Neural-network predictions for known or invented materials (not first-principles results):

With ML-r2SCAN on a learned potential's paths, we obtain for Cu_i diffusion in hexagonal Cu (copper) (P63/mmc) (path: the easiest) a migration barrier of 0.04 eV.
Calculations on vacancy-mediated Cs self-diffusion in rhombohedral Cs2NbO6Ta (R3) (ion charge: 1, path: the easiest) with ML-r2SCAN on a learned potential's paths yield a migration barrier of 0.67 eV.
Calculations on vacancy-mediated P self-diffusion in monoclinic CuMgO7P2 (C2) (ion charge: 2, path: the easiest) with ML-HSE06 on a learned potential's paths yield a migration barrier of 1.90 eV.
Calculations on vacancy-mediated Cl self-diffusion in tetragonal Cl4K2Te (P4/mmm) (ion charge: -1, path: the easiest) with ML-HSE06 on a learned potential's paths yield a migration barrier of 0.32 eV.
Calculations on Ca migration by the interstitial mechanism in Ca2InAlO5 (P63/mmc) (charge: 2, path: the easiest) with ML-HSE06 on a learned potential's paths yield a migration barrier of 0.55 eV.
Calculations on vacancy-mediated Al self-diffusion in 3C-aluminium nitride (ion charge: 3, path: the easiest) with ML-HSE06 on a learned potential's paths yield a migration barrier of 2.31 eV.
Calculations on vacancy-mediated Ba self-diffusion in orthorhombic BaSiO3 (barium metasilicate) (P212121) (ion charge: 2, path: the easiest) with ML-HSE06 on a learned potential's paths yield a migration barrier of 0.93 eV.
Calculations on In_i diffusion in orthorhombic InSe3Y (Pnma) (ion charge: 3, path: the easiest) with ML-r2SCAN+rVV10 on a learned potential's paths yield a migration barrier of 0.62 eV.
Calculations on Li migration by the vacancy mechanism in LiNi3O6 (C2/m) (charge: 2, path: the easiest) with ML-HSE06 on a learned potential's paths yield a migration barrier of 0.92 eV.
With ML-r2SCAN on a learned potential's paths, we obtain for Rb migration by the vacancy mechanism in RbSiTe2 (Fmm2) (charge: 1, path: the easiest) a migration barrier of 0.35 eV.
Calculations on O_i diffusion in rhombohedral Bi2O3 (bismuth trioxide) (R-3m) (path: the easiest) with ML-r2SCAN+rVV10 on a learned potential's paths yield a migration barrier of 1.10 eV.
With ML-r2SCAN on a learned potential's paths, we obtain for vacancy-mediated Te self-diffusion in trigonal CoTe (cobalt monotelluride) (P-3m1) (path: the easiest) a migration barrier of 1.24 eV.